Estimated by a model fitted to DFT

Within estimated HSE06, a nearest-neighbor K(Ga)–Mn(Ga) pair in GaN is found to have a binding energy Eb for (K(Ga)-Mn(Ga))′′′ formed from K(Ga)′′ + Mn(Ga)′ (> 0 is attractive) of -0.8 eV.
A nearest-neighbor Cu(Ga)–In(Ga) pair in β-Ga2O3 in C2/m, #12 was studied in ML-estimated HSE06, where its binding energy Eb for neutral pair from neutral constituents (> 0 is attractive) equals 0.05 eV.